formula & space group & method & theoretical maximum power conversion efficiency of a 0.5 μm thick solar cell from direct absorption [%] \\
\hline
Mn2H8N8O6Sr & No. 15 & ML-r2SCAN+rVV10 shifted to the HSE06 gap & 5.0 \\